None of the values below was calculated or measured; each is a machine-learned estimate of what the named method would yield. Some random noise has been added.

For the trap binding energy (last interstitial only, all species neutral, positive if trapped) for the complex formed when an interstitial Au atom joins the vacancy-centred P2V cluster in diamond cubic Si (Fd-3m, #227), the ML-estimated HSE06 value is about 4.74 eV.
The ML-estimated r²SCAN data give the segregation energy (dopant energy at the best interface site minus that inside the semiconductor) for a single Mn interstitial located at the Si(001)/VIr (relaxed from COD 2310206) boundary (remark: an idealized interface) as -2.4 eV.
With ML-estimated r²SCAN, the best-site segregation energy for the LuSi/SiGe(001) interface with interstitial Co (remark: an idealized interface) is -1.6 eV.
For the interface between Cr(110) and MnP-type NiGe(210) containing S at 4.0 atoms per nm² (remark: this method has passed no lab check, and failed one on pairs that react), the relaxed interfacial work of separation expected from ML-estimated r2SCAN+rVV10 is 1.6 J m⁻².
Result for the chromium-gold pair (Crᵢ–Auᵢ) in h-boron nitride (No. 194), ML-estimated HSE06 level, binding energy (positive if they attract) (between neutral defects): 2.70 eV.
In this work, the segregation energy per atom (most stable interface position minus a position inside the semiconductor) for one Bi atom in place of a host Si atom at the SrSi/SiGe(110) interface (remark: an idealized interface) at the ML-estimated r²SCAN level is -1.9 eV.
In the ML-estimated HSE06 description of the gold-nitrogen pair (Au_Zn–N_Se) in zinc-blende ZnSe (F-43m, #216), the binding energy (positive if they attract) (between neutral defects) is about 0.1 eV.
Within ML-estimated r2SCAN+rVV10, the relaxed separation energy per unit area for the Ni(111)/bixbyite-type Y2O3(110) boundary decorated with 6.3e14 atoms/cm² of C (remark: this method failed a lab check: a work of adhesion's change between two substrates) comes to 1.6 J m⁻².
The ML-estimated HSE06 prediction for the pairing energy (energy released on pairing) for neutral defects of Br on S's site next to interstitial Nb in 2H-WS2 (P63/mmc) is 0.5 eV.
The segregation energy (negative when the best interface site is more stable than a site inside the semiconductor) for the Y3Si5/SiGe(110) heterointerface hosting one vanadium atom in an interstitial position (remark: an idealized interface), according to ML-estimated r²SCAN, is about -1.85 eV.
If ML-estimated r²SCAN is used for ZrO2(110) (polar orthorhombic hafnia type) coated with W(110), with C at 2/3 monolayer coverage at the boundary (remark: not checked against measurements), the resulting relaxed work of separation (impurity left on the energetically preferred surface) is 0.93 J m⁻².
The ML-estimated r²SCAN data give the best-site segregation energy (interface minus semiconductor interior) for one Be atom in place of a host Si atom at the junction of Cu (fcc) and Si(001) (remark: an idealized interface) as about -1.53 eV.
ML-estimated r²SCAN predicts the work of separation after relaxation for an overlayer of Ti(0001) on FeB-type TiB(210) with N at a dose of 5.1e14 cm^-2 at the buried interface (remark: not checked against measurements) to be about 3.8 J m⁻².
The interface segregation energy (lowest-energy interface site minus semiconductor bulk site) obtained with ML-estimated r²SCAN for the HfGe2/Si(001) interface with the Ti_i defect (remark: an idealized interface) is about -1.54 eV.
Entry for the interface between Ir(111) and ZrO2(-111) (baddeleyite type) containing 4.5e14 C atoms per square centimetre (remark: not checked against measurements): ML-estimated r²SCAN relaxed separation energy per unit area = 0.70 J m⁻².
The relaxed work of separation for TiN(001) bonded to α-MoB-type WB(112) with Mn at a coverage of 0.44 ML in between (remark: this method has passed no lab check, and failed one on pairs that react), according to ML-estimated r2SCAN+rVV10, is 3.6 J m⁻².
When rock salt-type TiN(001) coated with La(111), with O at 12.3 atoms per nm² at the boundary (remark: this method has passed no lab check, and failed one on pairs that react) is treated with ML-estimated r2SCAN+rVV10, the relaxed separation work (lower of the values for leaving the impurity on the film or on the substrate) is 1.2 J m⁻².
